Calculated results with some random noise added

We ran approximate HSE06 on As on Ge's site next to a vacancy of O in rutile GeO2 (P42/mnm) and found that its transition level above valence band (+1/-1) is 3.83 eV.

When Si substituting for Al directly beside one H atom in an interstitial position in α-Al2O3 is calculated with approximate HSE06, the transition level above valence band (+2/0) is 4.71 eV.

We ran approximate HSE06 on the C_O-Nb_Hf complex in monoclinic HfO2 (P21/c) and found that its transition level above valence band (+4/+3) is 1.82 eV.

We ran approximate HSE06 on N on O's site in anatase TiO2 and found that its location of ε(+5/-1) above the valence band edge is 1.91 eV.

When zirconium replacing a scandium atom beside nitrogen on the oxygen site in bixbyite Sc2O3 is calculated with approximate HSE06 (remark: N_O–Zr_Sc(+5) has rearranged away from the named sites; N_O–Zr_Sc(+5) may not be converged), the +5/+3 level relative to the VBM is 0.86 eV.

We ran approximate HSE06 on a zinc atom occupying a silicon site beside zinc on the silicon site in diamond cubic Si (Fd-3m) and found that its thermodynamic charge transition level (+1/0) from the valence band is -0.01 eV.

We ran approximate HSE06 on the Be_Ga substitutional defect adjacent to substitutional Mg on the Ga site in wurtzite GaN (P63mc) (remark: the host may rearrange around Be_Ga–Mg_Ga(+1)) and found that its (+1/-1) level measured from the valence band maximum is 0.35 eV.

We ran approximate HSE06 on Cl at a C site in 4H-SiC and found that its +3/+2 level relative to the VBM is 1.38 eV.